A fitted model's guesses for materials that may not exist (not first-principles results).

amorphous In23Ge15Sb10Se52 by ML-r2SCAN (remark: a learned potential made the glass) -> static dielectric constant 25
amorphous Cu42Hf38La20 oxide by ML-r2SCAN (remark: a learned potential made the glass) -> static dielectric constant 19
a-La0.9Si0.1O1.55 by ML-r2SCAN (remark: a learned potential made the glass) -> static dielectric constant 25
a-Hf0.79W0.21O2.21 by ML-r2SCAN (remark: a learned potential made the glass) -> static dielectric constant 17
a-As74S11Zr15 by ML-r2SCAN (remark: a learned potential made the glass) -> static dielectric constant 19
a-Sn0.67Si0.33O2 by ML-r2SCAN (remark: a learned potential made the glass) -> static dielectric constant 10
amorphous GeO2/B2O3-doped ZnO (14.2 mol% GeO2 and 9.3 mol% B2O3) by ML-r2SCAN (remark: a learned potential made the glass) -> static dielectric constant 11
amorphous Nb40La22Ti22Zr16 oxide by ML-r2SCAN (remark: a learned potential made the glass) -> static dielectric constant 25
a-Ta0.87Ga0.13O2.37 by ML-r2SCAN (remark: a learned potential made the glass) -> static dielectric constant 17
amorphous Al25S57Te18 by ML-r2SCAN (remark: a learned potential made the glass) -> static dielectric constant 12
a-Bi50S20Se14Te16 by ML-r2SCAN (remark: a learned potential made the glass) -> static dielectric constant 33
amorphous Hf72La13Ta12Sc3 oxide by ML-r2SCAN (remark: a learned potential made the glass) -> static dielectric constant 20